Surrogate-model predictions

estimated r2SCAN run on rock-salt MgO, interstitial Pt diffusion, charge state 0 finished: migration barrier = 0.87 eV
estimated r2SCAN run on rock-salt TaC, migration of the Mo(Ta)–v(Ta) pair finished: migration barrier = 5 eV
estimated r2SCAN run on 3C-SiC, migration of the H(C)–v(C) pair, charge state -1 finished: migration barrier = 2.8 eV
estimated r2SCAN run on tetragonal ZrO2, migration of the N(O)–v(O) pair, charge state -1 finished: migration barrier = 2.38 eV
surrogate r2SCAN run on diamond-cubic C, interstitial Ga diffusion, charge state +3 finished: migration barrier = 2.13 eV